Estimates for ideal, clean interfaces

formula & theory & remark & ideal work of separation [J/m2] \\
\hline
film of MgAg (100) on Ir3Ge7 (100) & ML-predicted r²SCAN+rVV10 & - & 1.9 \\
film of SrMg (110) on Cr3C2 (001) & ML-predicted r²SCAN+rVV10 & - & 2.1 \\
film of Y2BiO2 (001) on CaO (100) & ML-predicted r²SCAN+rVV10 & this method failed a lab check: work of separation & 0.5 \\
film of hexagonal NbN (10-10) on Pt (100) & ML-predicted r²SCAN+rVV10 & - & 3 \\
film of PrB6 (111) on CaTi2O4 (001) & ML-predicted r²SCAN+rVV10 & - & 1.6 \\
film of In (110) on Ti3B4 (001) & ML-predicted r²SCAN+rVV10 & - & 2.1 \\
Pt3Sn(111) on W-ended WC(0001) (tungsten carbide structure) & ML-predicted r²SCAN+rVV10 & this method has passed no lab check, and failed one on pairs that react & 4.8 \\
film of TlErS2 (0001) on cubic ZnS (111)A & ML-predicted r²SCAN+rVV10 & - & 0.3 \\
film of MoP (10-10) on Cu3Sn (001) & ML-predicted r²SCAN+rVV10 & - & 1.7 \\
Cu3Au (111)/Sn-terminated Ti2SnC (0001) stack & ML-predicted r²SCAN+rVV10 & this method has passed no lab check, and failed one on pairs that react & 2.4 \\
film of NbIr (100) on PtGe (001) & ML-predicted r²SCAN+rVV10 & - & 3.7 \\
film of Zr3GeO8 (001) on zinc-blende BN (100) & ML-predicted r²SCAN+rVV10 & - & 4.4 \\
film of Nb (110) on FePd (001) & ML-predicted r²SCAN+rVV10 & - & 4.7 \\
film of TiW (100) [bcc (100)] on RbN3 (001) & ML-predicted r²SCAN+rVV10 & this method failed a lab check: work of separation & 1.8 \\
film of YGa2 (10-11) on KZnF3 (110) & ML-predicted r²SCAN+rVV10 & this method failed a lab check: work of separation & 1.3 \\
film of CoPt (001) on CuGaSe2 (103) & ML-predicted r²SCAN+rVV10 & this method failed a lab check: work of separation & 2.7 \\